Formula; Space group; System; Functional; Remark; Valence band maximum below the vacuum level [eV]
Sr2CuGaO3S; P4/nmm; (001)-oriented surface, from the bulk band edges; ML-hybrid DFT (HSE06); -; 3.3
Cs3ErP2; P-1; (-111) surface, from the bulk band edges; ML-hybrid DFT (HSE06); 4f levels left out; 2.0
bismuth chloride (BiCl3); R-3; (32-51)-oriented surface, from the bulk band edges; ML-hybrid DFT (HSE06); -; 8.1
Na2GeO3; Cmc21; (110) surface, from the bulk band edges; ML-hybrid DFT (HSE06); -; 6.4
Th2TiO6; P212121; (110)-oriented surface, from the bulk band edges; ML-hybrid DFT (HSE06); -; 7.0
CaMoAs2; P63/mmc; (10-10) surface, from the bulk band edges; ML-DFT (r2SCAN); -; 3.8
CrIn4AgGe4O18; P-1; (010)-oriented surface, from the bulk band edges; ML-DFT (r2SCAN); -; 7.1
sodium silicide (NaSi); P42/nmc; (203)-oriented surface, from the bulk band edges; ML-DFT (r2SCAN); -; 3.1
Cs4K2ThGe2O9; F222; (311) surface, from the bulk band edges; ML-r2SCAN+rVV10; -; 4.0
sodium tricyanomethanide (NaC4N3); P-1; (010)-oriented surface, from the bulk band edges; ML-DFT (r2SCAN); -; 6.8
TmTaO4; P2/c; (011) surface, from the bulk band edges; ML-hybrid DFT (HSE06); 4f levels left out; 7.2
Mg2NbO4; I41/amd; (102)-oriented surface, from the bulk band edges; ML-r2SCAN+U; -; 3.6
SrSnSiO5; C2/c; (100) surface, from the bulk band edges; ML-hybrid DFT (HSE06); -; 7.6
Sr3Nb2O8; R-3m; (0001)-oriented surface, from the bulk band edges; ML-DFT (r2SCAN); -; 4.7
MgMn4S5; R-3m; (11-20)-oriented surface, from the bulk band edges; ML-hybrid DFT (HSE06); -; 5.5
CdBe2S3; Imm2; (010) surface, from the bulk band edges; ML-hybrid DFT (HSE06); -; 6.6
Rb2V(H2P2Fe7)2·2H2O; P-1; (011)-oriented surface, from the bulk band edges; ML-hybrid DFT (HSE06); -; 4.2
calcium peroxide (CaO2); Pnnm; (001)-oriented surface, from the bulk band edges; ML-DFT (r2SCAN); -; 5.0
NiMn(SeO4)2; Cmcm; (100)-oriented surface, from the bulk band edges; ML-r2SCAN+U; -; 8.4
Pb2Mn3O8; C2/m; (010)-oriented surface, from the bulk band edges; ML-DFT (r2SCAN); -; 5.3
ZnB2F8; P21/c; (001)-oriented surface, from the bulk band edges; ML-DFT (r2SCAN); -; 10.8
Ga7LuP8; F-43m; (100) surface, from the bulk band edges; ML-DFT (r2SCAN); -; 5.0
MgCdGa4S8; P-4; (001)-oriented surface, from the bulk band edges; ML-hybrid DFT (HSE06); -; 7.2
Ca4YAsS4; Immm; (010)-oriented surface, from the bulk band edges; ML-r2SCAN+rVV10; -; 3.8
tuite (tricalcium phosphate); -; (10-11)-oriented surface, from the bulk band edges; ML-DFT (r2SCAN); -; 5.3
AgPbSbS3; P21/c; (10-1) surface, from the bulk band edges; ML-hybrid DFT (HSE06); -; 5.3
Rb3InN2; C2/c; (101)-oriented surface, from the bulk band edges; ML-hybrid DFT (HSE06); -; 2.2
TlDyTe2; R-3m; (10-17)-oriented surface, from the bulk band edges; ML-r2SCAN+rVV10; 4f levels left out; 4.1
KTbGeS4; P21; (10-1)-oriented surface, from the bulk band edges; ML-r2SCAN+rVV10; 4f levels left out; 5.5
Pr4Si3Te6S6; P-1; (100)-oriented surface, from the bulk band edges; ML-hybrid DFT (HSE06); 4f levels left out; 5.6
Rb3LiSc4Se6S2; C2; (100)-oriented surface, from the bulk band edges; ML-r2SCAN+rVV10; -; 3.7
Cs2Fe(SeO4)2·6H2O; P21/c; (010)-oriented surface, from the bulk band edges; ML-hybrid DFT (HSE06); -; 5.3